Machine-learning estimates for real and hypothetical materials:

formula & symmetry & functional & electron effective mass m* [m₀] \\
\hline
BaCeZn2Cd2Cl14 & C2/m & ML-r²SCAN+rVV10 & 48 \\
Na16Hg3Te8 & R-3m & ML-r2SCAN meta-GGA & 0.57 \\
La2HfSnO7 & I4/m & ML-r2SCAN meta-GGA & 0.53 \\
Cs6MgF8 & Fm-3m & ML-r2SCAN meta-GGA & 0.50 \\
CsNa4GeAs3 & Pnma & ML-r²SCAN+rVV10 & 0.74 \\
La2ZnSnSe5 & Cmc21 & ML-r²SCAN+rVV10 & 0.61 \\
Sr2Mg2Ga2Sn4RuO19 & P-1 & ML-r2SCAN meta-GGA & 8.4 \\
K4Ca3F10 & I4/mmm & ML-r2SCAN meta-GGA & 0.60 \\
Sr2YZn2MnO7 & Ima2 & ML-r²SCAN+U & 0.90 \\
MnRhF5 & C2/c & ML-r²SCAN+U & 2.26 \\
SnH4Pb3C3N9 & R3m & ML-r2SCAN meta-GGA & 1.31 \\
BaSbSe2F & P-1 & ML-r²SCAN+rVV10 & 0.52 \\
C8H5CoKO5 & C2/c & ML-r²SCAN+rVV10 & 16.0 \\
K4SnAs2F14 & P-1 & ML-r2SCAN meta-GGA & 2.69 \\
Mg4Nb2In3O14 & Pmmm & ML-r2SCAN meta-GGA & 3.5 \\
MnPtTiO6 & P-31c & ML-r²SCAN+U & 1.48 \\
Ca5ScNiP4 & F-43m & ML-r2SCAN meta-GGA & 2.63 \\
SrCaAcFeO6 & P-4n2 & ML-r2SCAN meta-GGA & 1.36 \\
SrYCuTe3 & Pnma & ML-r²SCAN+rVV10 & 0.53 \\
B14H15O22S4Sc3 & P-1 & ML-r²SCAN+rVV10 & 9.1 \\
KNaTiO3 & C2/c & ML-r²SCAN+U & 3.0 \\
LiAg3Br4 & I-42m & ML-r²SCAN+rVV10 & 0.30 \\
Se6H12F6P2OSi & P2_1 & ML-r²SCAN+rVV10 & 1.80 \\
Cr2O4F & P4/n & ML-r²SCAN+U & 5.3 \\
NaHf2TlCr2S8 & I23 & ML-r2SCAN meta-GGA & 1.48 \\
SbCNS3F6 & P-1 & ML-r²SCAN+rVV10 & 8.4 \\
Ag2MnSnCl6 & R-3 & ML-r²SCAN+U+rVV10 & 0.71 \\
NiBr2 & C2/m & ML-r²SCAN+U+rVV10 & 3.0 \\
K2In(SeCN)4·2H2O & C2/c & ML-r²SCAN+rVV10 & 2.21 \\
HgGa2TeO3 & P1 & ML-r2SCAN meta-GGA & 0.216 \\
LiCrCoGeO5 & P4_322 & ML-r²SCAN+U & 1.16 \\
Mg5FeS6 & C2/m & ML-r²SCAN+U & 11.2 \\